Surrogate-model predictions

{"compound": "silicon", "system": "Zn at a site normally held by Si and Pd occupying one Si site side by side", "method": "surrogate HSE06", "remark": "shallow levels aren't counted", "ε(0/-1) − E_V [eV]": 0.93}
{"compound": "zinc-blende ZnTe", "system": "nearest-neighbour pair of one Na atom in an interstitial position and a single Ca atom replacing Zn", "method": "surrogate HSE06", "neutral binding energy [eV]": 0.14}
{"compound": "Ge-I", "system": "Pd on Ge's site next to Zn on Ge's site", "method": "estimated HSE06", "energy released by the reaction Pd_Ge(0) + Zn_Ge(-2) → Pd_Ge–Zn_Ge(-2) [eV]": 0.41}
{"compound": "rutile GeO2", "system": "As atom at an interstitial site, q = -1", "method": "ML-r2SCAN", "kinetic barrier to long-range diffusion [eV]": 0.96}